# Surrogate-model predictions for possibly hypothetical materials (not first-principles results)

With ML-r2SCAN meta-GGA, we obtain for a (01-18)-oriented surface of Zr4PbS8 [#166] a surface formation energy of 0.40 J m⁻².